Surrogate-model predictions

- YVO4 (100) with a Sn (100) overlayer: surrogate r²SCAN+rVV10 (remark: this method failed a lab check: a work of adhesion's change between two substrates) ideal work of separation (W_sep) 0.43 J m⁻²